a-S-Si-Sb-As (19 at.% Si, 15 at.% Sb and 8 at.% As, balance S); ML-HSE (remark: a learned potential made the glass); estimated gap without tail states 2.8 eV
amorphous Ga4Sb14Se70S12; ML-r²SCAN+D3 (remark: a learned potential made the glass); estimated gap without tail states 1.2 eV
amorphous aluminum yttrium titanium silicon oxide (Al₀.₄₈Y₀.₃₂Ti₀.₁Si₀.₁O₁.₆); ML-r²SCAN (remark: a learned potential made the glass); estimated gap with tail states 3.5 eV
a-As-Se-Te-Ga-Si (28 at.% Se, 11 at.% Te, 9 at.% Ga and 5 at.% Si, balance As); ML-r²SCAN+D3 (remark: a learned potential made the glass); estimated gap without tail states 1.4 eV
amorphous S91Mg5Al4 oxide; ML-HSE (remark: a learned potential made the glass); estimated gap with tail states 5.4 eV
amorphous scandium silicon tantalum titanium oxide (Sc₀.₆₃Si₀.₁₈Ta₀.₁₂Ti₀.₀₇O₁.₇₄₅); ML-HSE (remark: a learned potential made the glass); estimated gap with tail states 4.8 eV
amorphous La65Si35 oxynitride with 22% N; ML-HSE (remark: a learned potential made the glass); estimated gap with tail states 4.1 eV
a-TaSiON (20.4 at.% Ta, 10.1 at.% Si, 66 at.% O and 3.5 at.% N); ML-HSE (remark: a learned potential made the glass); estimated gap with tail states 4.3 eV
a-Ge-S-Se-Si (34 at.% S, 21 at.% Se and 4 at.% Si, balance Ge); ML-HSE (remark: a learned potential made the glass); estimated gap without tail states 2.2 eV
amorphous Ge32B16Te21Se31; ML-HSE (remark: a learned potential made the glass); estimated gap without tail states 1.7 eV
a-As-Te-Si (42 at.% Te and 12 at.% Si, balance As); ML-HSE (remark: a learned potential made the glass); estimated gap without tail states 1.5 eV
a-Si-Y-O (cation ratio Si:Y = 91:9); ML-r²SCAN (remark: a learned potential made the glass); estimated gap with tail states 5.0 eV